Predictions of a model fitted to DFT for known or invented materials (not first-principles results).

cubic LaPd3(111)/tetragonal CuAlTe2(110) | ML-r²SCAN+rVV10 with HSE06 band edges (remark: this method failed a lab check) | electron Schottky barrier 1.36 eV
Ge8H18Cu3N12O6Se2 (space group P-1) | ML-r²SCAN+rVV10 | m_h 7.5 mₑ
Sr2ZnMoO6 (space group P21/c), (010) surface | ML-r²SCAN+U | specific surface energy 0.98 J/m2
Pd15Ga2ScLa10 (space group I-4m2) | ML-r²SCAN | plasma frequency 2.44 eV